Surrogate-model predictions

ML-estimated r2SCAN+rVV10 gives Im-3m Li(110) on F-43m NiMnSb(110) a work of separation of 1.9 J/m².

ML-estimated r2SCAN+rVV10 gives a rutile RuO2 (110)/fcc Co (110) junction a work of separation of 2.5 J/m².

ML-estimated r2SCAN+rVV10 gives an α-Pt2Si (112)/rock-salt LiI (100) junction (remark: this method failed a lab check: work of separation) a work of separation of 0.6 J/m².

ML-estimated r2SCAN+rVV10 predicts that a hexagonal Pt2Ge (10-10)/bcc Li (110) junction has a work of separation of 2.7 J/m².

ML-estimated r2SCAN+rVV10 predicts that the Cu3Au (111)–RuO2 (101) interface (remark: this method has passed no lab check, and failed one on pairs that react) has a work of separation of 1.9 J/m².

ML-estimated r2SCAN+rVV10 predicts that the Ni (001)–SnO2-ended BaSnO3 (001) interface (remark: this method failed a lab check: a work of adhesion's change between two substrates) has a work of separation of 2.3 J/m².

ML-estimated r2SCAN+rVV10 predicts that a cubic TiC (100)/cubic ZnGa2O4 (100) junction (remark: this method failed a lab check: work of separation) has a work of separation of 1.5 J/m².

ML-estimated r2SCAN+rVV10 predicts that P63/mcm Hf5Si3(10-10) on Pna21 MgGeN2(010) (remark: this method failed a lab check: work of separation) has a work of separation of 3.1 J/m².

ML-estimated r2SCAN+rVV10 gives a bcc W (100)/monoclinic LaNbO4 (110) junction (remark: this method failed a lab check: work of separation) a work of separation of 1.7 J/m².

ML-estimated r2SCAN+rVV10 predicts that P6/mmm ThNi2(0001) on I4/mmm Na2HgO2(001) (remark: this method failed a lab check: work of separation) has a work of separation of 4.6 J/m².

ML-estimated r2SCAN+rVV10 gives a hexagonal ZrNi3 (10-10)/tetragonal AgTcO4 (101) junction (remark: this method failed a lab check: work of separation) a work of separation of 2.7 J/m².

ML-estimated r2SCAN+rVV10 gives P63/mmc RhTe(10-11) on Fm-3m BaO(100) (remark: this method failed a lab check: work of separation) a work of separation of 0.9 J/m².

ML-estimated r2SCAN+rVV10 gives P63/mmc Pt2Si3(0001) on P6/mmm YSi2(11-20) a work of separation of 2.4 J/m².

ML-estimated r2SCAN+rVV10 predicts that a tetragonal Zr3Te (100)/cubic GaP (110) junction (remark: this method failed a lab check: work of separation) has a work of separation of 2.3 J/m².

ML-estimated r2SCAN+rVV10 gives Cmcm ScSi(001) on Fd-3m LaPt2(111) a work of separation of 2.7 J/m².

ML-estimated r2SCAN+rVV10 predicts that a fcc Pb (100)/tetragonal YSi2 (001) junction has a work of separation of 1.1 J/m².

ML-estimated r2SCAN+rVV10 gives a bcc Cr (100)/chalcopyrite CuAlTe2 (110) junction (remark: this method failed a lab check: work of separation) a work of separation of 1.6 J/m².

ML-estimated r2SCAN+rVV10 predicts that an antiperovskite Ti3AlN (100)/bcc Ra (100) junction has a work of separation of 0.9 J/m².

ML-estimated r2SCAN+rVV10 gives Fm-3m Pd(111) on I4/mcm Ir3Si(110) a work of separation of 4.5 J/m².

ML-estimated r2SCAN+rVV10 gives the Co (0001)–SnO2 (101) interface (remark: this method failed a lab check: a work of adhesion's change between two substrates) a work of separation of 2.3 J/m².

ML-estimated r2SCAN+rVV10 predicts that Pnma Ni3B(011) on Cmcm CrB(010) has a work of separation of 4.7 J/m².

ML-estimated r2SCAN+rVV10 gives a cubic Ir (100)/hexagonal MnAs (10-10) junction a work of separation of 3.6 J/m².

ML-estimated r2SCAN+rVV10 predicts that Pm-3m Rb3AuO(100) on P63mc ZnO(11-20) has a work of separation of 1.1 J/m².

ML-estimated r2SCAN+rVV10 gives a monoclinic Ni3Sn4 (001)/cubic VH2 (110) junction a work of separation of 2.2 J/m².